Estimates for ideal, clean interfaces

According to ML-estimated r²SCAN+rVV10, hexagonal Pt2Si3(0001) on top of cubic CdF2(111) (remark: this method failed a lab check: work of separation) has a work of separation per unit area of 1.12 J m⁻².
According to ML-estimated r²SCAN+rVV10, Cmcm ZrSi(010) on Pnma IrSi(011) has a work of separation per unit area of 2.8 J m⁻².
According to ML-estimated r²SCAN+rVV10, cubic YMg(100) on top of cubic KMgF3(110) (remark: this method failed a lab check: work of separation) has a work of separation per unit area of 1.04 J m⁻².
According to ML-estimated r²SCAN+rVV10, Pm-3m ScRh3(100) on P4/mbm Hf3Si2(111) has a work of separation per unit area of 5.33 J m⁻².
At the ML-estimated r²SCAN+rVV10 level, L12 ThRh3(111) on top of rhombohedral Bi2Te2Se(0001) (remark: this method failed a lab check: work of separation) shows a work of separation per unit area of 1.62 J m⁻².
According to ML-estimated r²SCAN+rVV10, cubic AcH2(111) on top of NaCl-type LiI(100) (remark: this method failed a lab check: work of separation) has a work of separation per unit area of 0.46 J m⁻².
According to ML-estimated r²SCAN+rVV10, hexagonal Sr(10-10) on top of tetragonal GeO2(100) (remark: this method failed a lab check: work of separation) has a work of separation per unit area of 2.41 J m⁻².
According to ML-estimated r²SCAN+rVV10, MgCu2-type YPt2(100) on top of chalcopyrite CuInTe2(001) (remark: this method failed a lab check: work of separation) has a work of separation per unit area of 2.34 J m⁻².
According to ML-estimated r²SCAN+rVV10, monoclinic TaTe2(20-1) on top of CsCl-type TiRe(100) has a work of separation per unit area of 1.98 J m⁻².
At the ML-estimated r²SCAN+rVV10 level, rhombohedral BiAlO3(11-20) on top of cubic SrTiO3(110) shows a work of separation per unit area of 2.99 J m⁻².
At the ML-estimated r²SCAN+rVV10 level, Fe(110) on SrMoO4(112) (scheelite structure) (remark: this method failed a lab check: a work of adhesion's change between two substrates) shows an interface separation energy of 1.2 J m⁻².
According to ML-estimated r²SCAN+rVV10, La(111) on C(001) (diamond structure) (remark: this method failed its lab check) has an interface separation energy of 3.16 J m⁻².
At the ML-estimated r²SCAN+rVV10 level, hexagonal VB2(10-12) on top of cubic InAs(100) (remark: this method failed a lab check: work of separation) shows a work of separation per unit area of 2.63 J m⁻².
According to ML-estimated r²SCAN+rVV10, tetragonal Sr2Nb5O9(001) on top of bct In(101) has a work of separation per unit area of 0.91 J m⁻².
At the ML-estimated r²SCAN+rVV10 level, Bi(0001) on BaO-ended BaZrO3(001) (cubic perovskite structure) (remark: this method failed a lab check: a work of adhesion's change between two substrates) shows an interface separation energy of 0.38 J m⁻².
At the ML-estimated r²SCAN+rVV10 level, α-Tl(10-11) on top of monoclinic Ni5Ge3(110) shows a work of separation per unit area of 1.68 J m⁻².
According to ML-estimated r²SCAN+rVV10, rhombohedral Tl2O(0001) on top of cubic RbI(100) has a work of separation per unit area of 0.26 J m⁻².
According to ML-estimated r²SCAN+rVV10, tetragonal NbP(103) on top of polar orthorhombic ZrO2(110) (remark: this method failed a lab check: work of separation) has a work of separation per unit area of 1.46 J m⁻².
At the ML-estimated r²SCAN+rVV10 level, hexagonal HfB2(10-11) on top of hexagonal YCu5(10-10) shows a work of separation per unit area of 2.85 J m⁻².
At the ML-estimated r²SCAN+rVV10 level, β-Co(110) on top of M-LiTa3O8(110) (remark: this method failed a lab check: work of separation) shows a work of separation per unit area of 0.7 J m⁻².
At the ML-estimated r²SCAN+rVV10 level, orthorhombic Cu2GeTe3(101) on top of cubic SrCl2(111) (remark: this method failed a lab check: work of separation) shows a work of separation per unit area of 0.23 J m⁻².
At the ML-estimated r²SCAN+rVV10 level, cubic TaC(100) on top of cubic Cu3Au(100) shows a work of separation per unit area of 2.67 J m⁻².
At the ML-estimated r²SCAN+rVV10 level, cubic ErSb(100) on top of cuprite Cu2O(111) (remark: this method failed a lab check: work of separation) shows a work of separation per unit area of 1.67 J m⁻².
At the ML-estimated r²SCAN+rVV10 level, CrSi2-type TaGe2(0001) on top of bct In(101) shows a work of separation per unit area of 1.68 J m⁻².
At the ML-estimated r²SCAN+rVV10 level, cubic Laves phase PrMg2(111) on top of monoclinic Ir4Si5(100) shows a work of separation per unit area of 3.02 J m⁻².
According to ML-estimated r²SCAN+rVV10, cubic ScAl3(110) on top of palmierite-type Ba3V2O8(0001) (remark: this method failed a lab check: work of separation) has a work of separation per unit area of 0.69 J m⁻².
According to ML-estimated r²SCAN+rVV10, P-1 In4Sn3O12(01-1) on P-3m1 SrMg2N2(0001) has a work of separation per unit area of 2.19 J m⁻².
At the ML-estimated r²SCAN+rVV10 level, Immm Nb3B4(001) on C2/c Pd5B2(201) shows a work of separation per unit area of 4.08 J m⁻².
According to ML-estimated r²SCAN+rVV10, P63/mmc Sr(0001) on P-3m1 SrMg2N2(0001) (remark: this method failed a lab check: work of separation) has a work of separation per unit area of 0.64 J m⁻².
At the ML-estimated r²SCAN+rVV10 level, Im-3m V(111) on Pm-3m TbZn(100) shows a work of separation per unit area of 3.59 J m⁻².
At the ML-estimated r²SCAN+rVV10 level, cubic Rb2Te(111) on top of chalcopyrite CuAlTe2(103) shows a work of separation per unit area of 0.37 J m⁻².
At the ML-estimated r²SCAN+rVV10 level, hexagonal YB2(10-11) on top of monoclinic ZrSe3(001) (remark: this method failed a lab check: work of separation) shows a work of separation per unit area of 1.57 J m⁻².